Compound	Functional	Remark	Valence band step from the second layer to the first layer [eV]
Al0.875In0.125N/ZnO interface, pseudomorphic on GaN(0001)	ML-HSE06 with spin–orbit coupling	this method failed a lab check	-0.52
In0.6875Al0.3125As0.9375P0.0625/Ga0.4375Al0.5625Sb interface, pseudomorphic on In0.28Al0.72As(001)	ML-HSE06 with spin–orbit coupling	this method failed a lab check	-0.84
Zn0.1875Mg0.8125S0.0625Se0.9375/Hg0.25Cd0.1875Mg0.5625S0.75Te0.25 on InP(110)	ML-HSE06 with spin–orbit coupling	this method failed a lab check	-0.70
In0.75Ga0.25As0.1875P0.8125/Ga0.5Al0.5As interface, pseudomorphic on In0.375Ga0.625As(001)	ML-HSE06 with spin–orbit coupling	this method failed a lab check	-0.17
Ga0.3125In0.6875As/Al0.5625Ga0.4375As0.375Sb0.625 interface, pseudomorphic on InAs0.375P0.625(001)	ML-HSE06 with spin–orbit coupling	this method failed a lab check	-0.21
In0.25Al0.75Sb/GaSb on GaP0.0625Sb0.9375(001)	ML-HSE06 with spin–orbit coupling	this method failed a lab check	-0.23
GaN/In0.125Al0.25Ga0.625N interface, pseudomorphic on Al0.47Ga0.53N(10−10)	ML-HSE06 with spin–orbit coupling	this method failed a lab check	0.01
In0.25Al0.25Ga0.5Sb/InAs interface, pseudomorphic on InP(001)	ML-HSE06 with spin–orbit coupling	this method failed a lab check	0.72
Al0.6875Ga0.3125As0.5P0.5/In0.625Al0.375As0.4375P0.5625 interface, pseudomorphic on GaAs(110)	ML-HSE06 with spin–orbit coupling	this method failed a lab check	-0.29
Ge0.34375Si0.65625/Al0.3125Ga0.6875As0.75Sb0.25 interface, pseudomorphic on Ge(110)	ML-HSE06 with spin–orbit coupling	this method failed a lab check	-0.08
Ga0.3125In0.6875As/Ga0.5Al0.5As interface, pseudomorphic on GaAs(110)	ML-HSE06 with spin–orbit coupling	this method failed a lab check	0.58
GaAs0.0625P0.9375/InAs on In0.5Al0.5P(001)	ML-HSE06 with spin–orbit coupling	this method failed a lab check	-0.57
AlAs0.0625P0.9375/In0.375Ga0.625P on GaAs0.75P0.25(001)	ML-HSE06 with spin–orbit coupling	this method failed a lab check	-0.46
Al0.1875Ga0.8125As0.875P0.125/Al0.5625Ga0.4375As0.125P0.875 interface, pseudomorphic on GaP(001)	ML-HSE06 with spin–orbit coupling	this method failed a lab check	0.75
AlP0.25As0.75/In0.125Al0.1875Ga0.6875As interface, pseudomorphic on InP(001)	ML-HSE06 with spin–orbit coupling	this method failed a lab check	-0.47
InP/Al0.625Ga0.375As0.4375Sb0.5625 interface, pseudomorphic on GaSb(001)	ML-HSE06 with spin–orbit coupling	this method failed a lab check	-0.45